# Learned estimates of DFT results for known or invented materials (not first-principles results)

ML-r2SCAN+rVV10 run on amorphous Ge0.75Ga0.17Zn0.08O1.84 (remark: a learned potential made the glass) finished: density = 4.06 g/cm³
ML-RPBE run on Nb4SnC2 in Cmcm, (130) surface finished: adsorption energy of H by RPBE = -1.05 eV
ML-DD-RSH-CAM run on Mg5(BO3)3Br in Pnma, no. 62, vacant bromine site (remark: further charges may be stable) finished: transition level above valence band (0/-1) = 6.82 eV
ML-r2SCAN+rVV10 run on SrCa2SnSe4 in P2/m, temperature: 300 finished: mean lattice thermal conductivity with one isotope of each element at 300 K by the Boltzmann equation in r2SCAN = 2.28 W/(m K)
ML-r2SCAN meta-GGA run on Be2SnSiP4 in I-4, (100) surface finished: surface energy = 1.13 J/m2
ML-r2SCAN with HSE06 band edges run on YIr on AlGaAs2(110) (remark: this method failed a lab check) finished: electron barrier = 0.74 eV
ML-HSE06+SOC run on In0.1875Al0.5625Ga0.25As0.9375Sb0.0625/Si heterojunction, (110) orientation, at the in-plane lattice constant of Ge (remark: this method failed a lab check) finished: hole barrier from the first layer into the second = 0.01 eV
ML-r2SCAN meta-GGA run on amorphous Zr0.48Ti0.27Ta0.25O2.12 (remark: a learned potential made the glass) finished: static dielectric constant = 23.5
ML-r2SCAN meta-GGA run on FeSi4P4(010) surface in P1, no. 1 finished: surface energy = 1.36 J/m2
ML-r2SCAN+rVV10 run on amorphous Al41Hf31W28 oxide (remark: a learned potential made the glass) finished: density = 6.11 g/cm³
ML-r2SCAN+rVV10 run on SrZn2I6 in Fdd2, (011) surface finished: surface energy = 0.21 J/m2
ML-r2SCAN+rVV10 run on Ca3AsSb in P21/c, no. 14 finished: mean electron effective mass = 0.78 m_e